Machine-learning estimates, not calculations

According to ML-predicted HSE06, a nearest-neighbor pair of a K_i interstitial and a K atom at an interstitial site in quartz (SiO2) (P3221) (remark: shallow levels aren't counted) has a transition level for +2/0 relative to the VBM of 5.05 eV.
According to ML-predicted HSE06, Zr at an Al site next to a K_i interstitial in α-Al2O3 (R-3c) (remark: shallow levels aren't counted) has a ε(0/-1) measured down from the conduction band edge of 0.53 eV.
At the ML-estimated HSE06 level, a nearest-neighbor pair of Si replacing a N atom and a S_N substitution in sinoite (Si2N2O) (remark: shallow levels aren't counted) shows a 0/-2 ionization level above the VBM of 5.45 eV.
At the ML-predicted HSE06 level, a nearest-neighbor pair of Si on the N site and substitutional Sc on the Ga sublattice in wurtzite GaN (P63mc) shows a binding energy associated with Sc_Ga(0) + Si_N(+5) → Sc_Ga–Si_N(+5) of 0.7 eV.
According to surrogate DFT-r2SCAN, vacancy-mediated vanadium diffusion on the carbon sublattice in 3C-silicon carbide (F-43m) (neutral) has a migration barrier of 5.17 eV.
According to ML-HSE06, the Fe_Ge-Zn_Ge complex in rutile GeO2 (remark: shallow levels aren't counted) has a transition level for -1/-2 relative to the VBM of 1.7 eV.
According to estimated HSE06, La on Al's site next to Ti on Al's site in w-AlN has a reaction energy gain for La_Al(0) + Ti_Al(+1) → La_Al–Ti_Al(+1) of 0.26 eV.
According to ML-predicted HSE06, the nearest-neighbour pair of interstitial O and one In atom in place of a host Hf atom in m-HfO2 has a binding energy in the neutral charge state of 0.9 eV.
According to ML-HSE06, indium on a lattice site next to the vanadium interstitial in diamond cubic Si has a binding energy Eb (energy released on pairing) for (In_Si-vanadium_i) (q = 0) from In_Si (q = -1) + vanadium_i (q = +1) of 0.7 eV.
According to ML-estimated HSE06, the Al_Zr-In_Zr complex in monoclinic ZrO2 has a binding energy when E_F lies at mid-gap of 0.02 eV.
According to surrogate HSE06, the La_B substitutional defect directly beside a vacancy left by a missing N atom in cubic BN has an energy released by the reaction La_B(+1) + v_N(+1) → La_B–v_N(+2) of 3.51 eV.
According to surrogate HSE06, a nearest-neighbor pair of yttrium on the indium site and arsenic on the indium site in zinc-blende InP has a neutral binding energy of 0.22 eV.
According to surrogate HSE06, a complex of substitutional Cd on the Hf sublattice and Ta substituting for Hf in Hf0.5Zr0.5O2 in hafnia's polar orthorhombic form, with Hf and Zr in alternate (001) planes (remark: shallow levels aren't counted) has a location of ε(-1/-2) above the valence band edge of 5 eV.
According to estimated HSE06, an extra K atom between lattice sites adjacent to interstitial F in β-Ga2O3 has a binding energy associated with F_i(0) + K_i(+1) → F_i–K_i(+1) of 0.38 eV.
At the ML-predicted HSE06 level, the nearest-neighbour pair of the C_In substitutional defect and substitutional As on the In site in bixbyite In2O3 shows a E_B (neutral) of 1.32 eV.
At the ML-HSE06 level, Fe on Ti's site next to Zn on Ti's site in rutile TiO2 (P42/mnm) shows a binding energy for E_F pinned at mid-gap of -0.1 eV.
According to surrogate HSE06, a H_i interstitial beside substitutional Sc on the Ca sublattice in fluorite CaF2 (remark: shallow levels aren't counted) has a thermodynamic charge transition level (+2/0) from the valence band of 5.18 eV.
At the surrogate r2SCAN level, Lu migration by the vacancy mechanism in ZnTe (F-43m) (zinc-blende, on Zn's site, paired with a vacancy of Zn, charge -1) shows a hopping barrier for long-range diffusion of 1.47 eV.
According to ML-estimated r2SCAN, migration of interstitial lutetium in MoS2 (P63/mmc) (bulk 2H, charge +3) has a migration barrier of 1.46 eV.